Estimated by a model fitted to DFT

Q: What does surrogate HSE06 give for Cd hopping via vacancies in C in Fd-3m (diamond-cubic, on C's site, paired with a vacancy of C, charge -4)?
A: The diffusion barrier is 8.23 eV.

Q: What does ML-estimated r2SCAN give for the +1 state of O-site P with an adjacent O vacancy in In2O3 in Ia-3 (bixbyite)?
A: The hopping barrier for long-range diffusion is 2.23 eV.